Properties predicted by machine learning (not simulated directly):

Calculations on B at an interstitial site (Bᵢ) in ZnSiN₂ (#33) (in the growth that favours it most) with ML-r2SCAN with HSE06 band edges (remark: further charges may be stable) yield a formation energy with Fermi level in mid gap of 5.6 eV.
With ML-BEEF-vdW, on RPBE's structures, we obtain for the (100) face of RhNi₄Sc (#216) an adsorption energy of CO by BEEF-vdW of -2.0 eV.